The numbers that follow are not calculations or measurements: all are machine-learned estimates of what the specified method would give. Some random noise has been added.

With exchange and correlation described by ML-estimated r2SCAN meta-GGA, the bulk-to-interface segregation energy for the Ni interstitial at the Si (100) face beneath a layer of amorphous Y2O3 (remark: an idealized interface; a learned potential made the glass) is about -0.2 eV.
If you need the impurity-modified work of separation for Au (111) bonded to rutile-type OsO2 (110) with 8.5 atoms/nm² of F in between (remark: this method has passed no lab check, and failed one on pairs that react), ML-estimated r²SCAN+rVV10 gives 1.51 J/m².
At the ML-estimated r2SCAN meta-GGA level, the interfacial segregation energy for substitutional Sn on the Si site at the junction of V3Ge and Si (111) (remark: an idealized interface) is about -0.5 eV.
[ML-estimated HSE06 hybrid DFT] The binding energy (positive if they attract) (between neutral defects) for a Pt-on-Si substitution neighboring a Cu-on-Ge substitution (PtSi–CuGe) in zinc-blende SiGe (F-43m, No. 216, ordered alloy structure) is 1.0 eV.
Q: What is the ML-estimated HSE06 hybrid DFT binding energy of the complex (neutral pair from neutral constituents, positive if bound) for a Bi dopant on a Si site paired with a Pt dopant on a Si site in zinc-blende SiGe (F-43m, #216, modeled as an ordered alloy)? A: 1.39 eV.
Q: What is the ML-estimated HSE06 hybrid DFT binding energy for neutral pair from neutral constituents (positive = bound) for a substitutional arsenic impurity neighboring a substitutional sulfur impurity (As_Ge–S_Ge) in diamond-cubic germanium? A: about 1.3 eV.
Estimated E_bind (neutral defects, positive = bound) for the zirconium–chlorine complex (Zr_i–Cl_Te) in zinc-blende CdTe (F-43m, no. 216) (ML-estimated HSE06 hybrid DFT): 0.8 eV.
The ML-estimated HSE06 hybrid DFT number for the binding energy of the added interstitial of the GeV cluster in silicon-I after capturing a single Al interstitial (remark: all defects neutral) is about 6.3 eV.
Within the ML-estimated HSE06 hybrid DFT approximation, the binding energy (positive if they attract) (between neutral defects) for the complex formed by a Ni-for-Ca substitution and a P-for-Ca substitution in fluorite CaF2 takes the value 2.0 eV.
Method: ML-estimated HSE06 hybrid DFT; property: binding energy E_b (isolated defects minus complex) for neutral pair from neutral constituents; structure: Br on Si's site next to Hf on Si's site in diamond cubic Si (Fd-3m); value: 2.29 eV.
Applied to the Cu interstitial bound to the Te2V cluster in diamond cubic Si (Fd-3m), ML-estimated HSE06 hybrid DFT gives the attachment energy (one extra neutral interstitial joining a neutral cluster, positive if bound) as about 2.83 eV.
At the ML-estimated r2SCAN meta-GGA level, the energy of segregation (dopant at the optimal interface site minus dopant in the semiconductor) for one Al atom in place of a host Si atom at the interface that Si (100) forms with Er2Pt (remark: an idealized interface) is about -1.0 eV.
ML-estimated HSE06 hybrid DFT puts the E_bind for neutral defects (isolated defects minus complex) for an interstitial N atom neighboring Zr-site Mg in monoclinic zirconium oxide (P2₁/c) at about 2.2 eV.
The ML-estimated HSE06 hybrid DFT number for the binding energy (positive if they attract) (between neutral defects) of a defect pair of a cobalt interstitial and phosphorus replacing tellurium (Co_i–P_Te) in zinc telluride (ZnTe) is 2.3 eV.
At the ML-estimated HSE06 hybrid DFT level, the E$_{b}$ (positive means attraction) for neutral pair from neutral constituents for a hydrogen interstitial next to a ruthenium interstitial in m-hafnium(IV) oxide is about 1.8 eV.
The ML-estimated r2SCAN meta-GGA functional places the interface segregation energy for an extra Ta atom between lattice sites at the plane of contact between Ni2Si and Ge (111) (remark: an idealized interface) at about -2.7 eV.
Estimated binding energy E_b for neutral pair from neutral constituents (energy released on pairing) for the (Al_Si + W_i) complex in sinoite (disilicon dinitride oxide) (ML-estimated HSE06 hybrid DFT): 5.1 eV.
